Rough figures, taken from calculations and perturbed at random.

[approximate r2SCAN (VASP, on a learned potential's structure, mesh ang: 32)] The segregation energy per point defect for a Σ11(113) grain boundary in Rh with Si in hole 1 is -0.24 eV.
Approximate r2SCAN (VASP, on a learned potential's structure, cutoff ev: 450, mesh ang: 32, semicore: True) | a Σ3(111) twin boundary in molybdenum with sulfur atoms occupying interstitial positions 1 and 3 | segregation energy per point defect | -2.29 eV
For the segregation energy per point defect of a Σ27(115) Co GB with B_Co at the small-volume site, approximate LDA (VASP, mesh ang: 32) yields about -2.04 eV.
For a Σ5(210) GB in Ir with interstitial Si at site 1, the segregation energy per point defect at the approximate DFT-r2SCAN level of theory is -1.66 eV.
The approximate r2SCAN (Ansatz, on a learned potential's structure, mesh ang: 32) result for the segregation energy per point defect of a (11-24) grain boundary in Ru with O in hole 2 is about -1.50 eV.
What does approximate LDA (VASP, on a learned potential's structure, mesh ang: 32) give for the segregation energy per point defect of a Σ5(310) Mo GB with S_Mo at the loose site in a cell enlarged by a factor of 3? about -1.36 eV.
The predicted segregation energy per point defect for a Σ13(320) grain boundary in Mo, second form, with C in hole 1 and O in hole 2, using approximate DFT-r2SCAN, is -2.80 eV.
For a (11-22) grain boundary in Ru with S for its roomy atom, we find the approximate r2SCAN (Ansatz, relaxing) segregation energy per point defect to be -1.76 eV.
The entry for the second variant of the (10-13) ruthenium grain boundary with the host atom at the small-volume site replaced by sulfur records the approximate r2SCAN (VASP, on a learned potential's structure, coarse mesh) segregation energy per point defect as -1.6 eV.
For a Σ3(110) twist grain boundary in Mo with O substituted at the loose site, the approximate DFT-r2SCAN segregation energy per point defect is about -0.79 eV.
Approximate DFT-r2SCAN puts the segregation energy per point defect for a Σ3(111) grain boundary in Rh with P in hole 1 at -0.49 eV.
